Estimated by a model fitted to DFT

[ML-estimated r2SCAN+rVV10] P21212 Pd7Se4(110) on P6/mmm ThNi2(10-11): work of separation per unit area = 3.24 J m-2
[ML-estimated r2SCAN+rVV10] Mo3Si(110) on a MoC(11-20) substrate: work of separation per unit area = 5.03 J m-2